Machine-learning estimates, not calculations

Formula & System & Method & Result \\
\hline
ZB InP & one Zr atom in place of a host In atom paired with Sn on the In sublattice at nearest-neighbour distance & surrogate HSE06 & stabilization energy of the pair in Sn_In(+1) + Zr_In(+1) → Sn_In–Zr_In(+2) -0.28 eV \\
Ge-I & In on Ge's site next to Pt on Ge's site & estimated HSE06 & binding energy (positive if they attract) (In_Ge(-1) + Pt_Ge(0) → In_Ge–Pt_Ge(-1)) 0.45 eV \\
alpha-Al2O3 & Mg on Al's site next to interstitial Li & surrogate HSE06 & association energy for Mg_Al(-1) + Li_i(-1) → Mg_Al–Li_i(-2) -0.08 eV \\
monoclinic HfO2 & first-neighbour pair formed by K at a site normally held by Hf and a single Ni interstitial & ML-predicted HSE06 & fixed-charge binding energy (q = -3) 0.64 eV \\